# ML estimates

Q: What does ML-r2SCAN give for a neutral Mg vacancy in MgRh2Sn2 [I4/mmm] (Mg-rich)?
A: The defect formation enthalpy ΔHf is 1.2 eV.

Task: estimate the ML-r2SCAN result for CsMo14Bi4 [P4/mmm, no. 123].
Answer: plasma frequency ωp 3.3 eV

Task: estimate the ML-r2SCAN with HSE06's shift result for amorphous Sn7Ga9Ge84 (remark: a learned potential made the glass; this method failed a lab check).
Answer: estimated Tauc gap 0.4 eV

Task: estimate the ML-r2SCAN+rVV10 result for amorphous Ti–W (62 at.% Ti and 38 at.% W, 2.449 g/cc) (remark: a learned potential made the glass).
Answer: modulus of elasticity 135 GPa

Q: What does ML-r2SCAN+rVV10 give for C16H12Cl2OS [P21, no. 4]?
A: The CBM effective mass is 7 mₑ.

Task: estimate the ML-r2SCAN result for the (21-3) surface of N13Ru7RhPt6Si [P1].
Answer: specific surface energy 1.7 J/m2

Task: estimate the ML-r2SCAN result for the LaTi/a-ZrO2 interface (remark: a learned potential made the glass; this method failed a lab check).
Answer: gate electrode EWF 3.6 eV

Q: What does ML-r2SCAN+D3 give for amorphous As19Ga26Ge10Te26S19 (remark: a learned potential made the glass)?
A: The formation energy per atom is -0.3 eV/atom.

Q: What does ML-r2SCAN give for K2MgGeTe4 [I-42m, no. 121]?
A: The r2SCAN electronic dielectric constant is 6.2.

Task: estimate the ML-r2SCAN+rVV10 with HSE06 band edges result for a film of CaWO4 (001) on Mg3Nb6O11 (01-12).
Answer: valence band lineup (CaWO4 measured from Mg3Nb6O11) -4.4 eV

Q: What does ML-r2SCAN+rVV10 with HSE06 band edges give for monoclinic Al2O3 (100) with a TaB2 (10-12) overlayer (remark: this method failed a lab check)?
A: The barrier height ΦBn is 1.9 eV.

Task: estimate the ML-r2SCAN result for a (101) slab of Er4Pd5P7 [I-42m, no. 121].
Answer: vacuum work function 4.3 eV

Task: estimate the ML-r2SCAN+rVV10 result for a (103) slab of Sc2Ta9Ti6ZnOs [P4/mmm, no. 123].
Answer: vacuum work function 4.1 eV

Q: What does ML-r2SCAN+rVV10 give for ordered CaTe0.75Se0.25 [I-4m2, no. 119]?
A: The CBM effective mass is 0.6 mₑ.

Task: estimate the ML-HSE06 result for MgRu2O6 [P-31m, no. 162].
Answer: estimated band gap 2.0 eV

Q: What does ML-r2SCAN give for amorphous Si-Mg-O-N (cation ratio Si:Mg = 85:15, N/(N+O) = 0.29) (remark: a learned potential made the glass)?
A: The formation energy per atom is -2.3 eV/atom.

Task: estimate the ML-HSE06 result for ZnAu2GaO4 [P-3m1, no. 164].
Answer: estimated band gap 0.0 eV

Task: estimate the ML-HSE06 result for the Mg self-interstitial in MgSc2Se4 [Pmma, no. 51] (remark: further charges may be stable).
Answer: E(+1/0) - E_VBM 1.8 eV

Task: estimate the ML-r2SCAN result for a (0001) slab of CaZr2Zn9 [R-3m, no. 166].
Answer: specific surface energy 1.3 J/m2

Q: What does ML-r2SCAN with HSE06 band edges give for a Nb/c-BN (001) stack (remark: this method failed a lab check)?
A: The barrier height ΦBn is 3.2 eV.

Q: What does ML-r2SCAN give for the Bi_Nd–Nd_Bi double antisite in Nd2BiO2 [I4/mmm, no. 139] (charge: 0)?
A: The ΔE for site exchange of a nearby atom pair is 8.2 eV.

Q: What does ML-r2SCAN+rVV10 give for amorphous Si48Sc32Ti20 oxide (remark: a learned potential made the glass)?
A: The density (d) is 3.0 g/cm3.

Task: estimate the ML-r2SCAN result for amorphous SiO2/HfO2 with an oxide layer of Ta, at 10.9×10¹⁴ cations/cm² (remark: a learned potential made the glass; this method failed a lab check; the HfO2 is largely crystalline).
Answer: ΔVt -0.22 V

Task: estimate the ML-r2SCAN result for La3Ta4Si2 [C2/m, no. 12].
Answer: formation energy from the elements -0.3 eV/atom